About these data: all values are estimated by a machine-learned model of the named method and are neither calculated nor measured. Some random noise has been added.

Property: relaxed interfacial work of separation; system: an overlayer of Pt(111) on scheelite-structured SrMoO4(001) with Ti at a dose of 4.6e14 cm^-2 at the buried interface (remark: this method failed a lab check: a work of adhesion's change between two substrates); ML-r2SCAN+rVV10 value: 1.6 J m-2.
The value we adopt for the ML-DFT (r2SCAN) relaxed adhesion energy (work per area to split the interface, minimized over which surface keeps the impurity) of Sb(0001)/FeSi-structured CoSi(001) with 7.8e14 N atoms per square centimetre between film and substrate (remark: not checked against measurements) is about 0.3 J m-2.
The table lists the ML-r2SCAN+rVV10 relaxed film-substrate work of separation for RuAl(110) bonded to Sr-terminated orthorhombic perovskite-structured SrHfO3(101) with 2.3e14 atoms/cm² of Mn in between (remark: this method failed a lab check: a work of adhesion's change between two substrates) as about 1.82 J m-2.
Q: What is the ML-r2SCAN+rVV10 relaxed separation work (lower of the values for leaving the impurity on the film or on the substrate) for Nb(110) in contact with ilmenite-structured MgTiO3(10-14) across an interface containing a sheet density of 1.1e15 Mn atoms per cm² (remark: this method failed a lab check: a work of adhesion's change between two substrates)? A: 1.80 J m-2.
[ML-DFT (r2SCAN)] The relaxed adhesion energy (work per area to split the interface, minimized over which surface keeps the impurity) for a film of Rh(111) on rock salt-structured LiF(110) with an amount of O equivalent to 1/2 ML at the interface (remark: not checked against measurements) is 0.2 J m-2.
Density functional theory with ML-r2SCAN+rVV10 puts the relaxed separation work (lower of the values for leaving the impurity on the film or on the substrate) for Ir(111) in contact with anti-CdI2-structured Ta2C(0001) across an interface containing P at a dose of 1.7e14 cm^-2 (remark: this method has passed no lab check, and failed one on pairs that react) at 5.5 J m-2.
What does ML-DFT (r2SCAN) give for the interfacial work of separation of a layer of Cu(001) on a substrate of W5Si3-structured W5Si3(101) with N at 0.75 monolayer coverage sandwiched between them (remark: not checked against measurements)? 1.5 J m-2.
The ML-r2SCAN+rVV10 work of separation for the Rh(111)-on-MnP-structured PtSi(011) interface carrying F at a coverage of 1/4 ML (remark: this method has passed no lab check, and failed one on pairs that react) is about 1.5 J m-2.
